Rough figures, taken from calculations and perturbed at random

[approximate HSE] alpha-aluminum oxide, complex of oxygen-site fluorine and aluminum-site zirconium: (0/−1) defect level above the top of the valence band = 6.71 eV
[approximate HSE] monoclinic HfO2 (P21/c), Ca on Hf's site next to Y on Hf's site (remark: the host may rearrange around Ca_Hf–Y_Hf(-1)): (−1/−3) defect level above the top of the valence band = 1.3 eV
[approximate HSE] 4H-silicon carbide, complex of silicon-site magnesium and silicon on the carbon site: (+3/0) defect level above the top of the valence band = 1.32 eV
[approximate HSE] HfZrO4 (Pc), F on O's site, an ordered alloy: (0/−1) defect level above the top of the valence band = 5.47 eV
[approximate HSE] wurtzite GaN (P63mc), Fe on Ga's site next to O on N's site: (+1/0) defect level above the top of the valence band = 2.23 eV